Machine-learning estimates for possibly hypothetical materials.

formula, symmetry, theory, Fermi-level density of states [per eV per atom]
La2Rh3PtZn4, "I4/mmm, no. 139", ML-r2SCAN, 0.35